Q: What does ML-r²SCAN give for Pd6ZrSc5 in Immm, No. 71?
A: The formation energy per atom is -0.8 eV/atom.

Q: What does ML-r²SCAN+rVV10 give for non-crystalline 79SiO2–21SrO (mol%) (remark: a learned potential made the glass)?
A: The material density is 2.8 g/cm³.

Task: estimate the ML-r²SCAN+rVV10 result for PoTeP4Se4 in R3m, No. 160.
Answer: formation energy per atom 0.0 eV/atom

Q: What does an ML model of a dielectric-dependent hybrid+SOC give for the β-Al0.5In0.5GaO3–β-Al0.5In0.25Ga1.25O3 heterointerface, strained to β-Al0.25Ga1.75O3 (010) (remark: this method failed a lab check)?
A: The VBO (β-Al0.5In0.5GaO3 relative to β-Al0.5In0.25Ga1.25O3) is 0.1 eV.

Task: estimate the ML-r²SCAN result for Rh2MgGe2 in P21/m, No. 11.
Answer: bulk elastic modulus 130 GPa

Task: estimate the ML-r²SCAN+rVV10 result for OsRb2Br4F2 in C2/m, No. 12.
Answer: hole mass 3.0 m_e

Q: What does ML-r²SCAN+D3 give for non-crystalline La11Ge7Se82 (remark: a learned potential made the glass)?
A: The predicted energy gap excluding band tails is 1.5 eV.

Q: What does ML-r²SCAN+rVV10 give for amorphous Si79Al21 oxynitride with 73% N (remark: a learned potential made the glass)?
A: The formation energy per atom (E_form) is -1.6 eV/atom.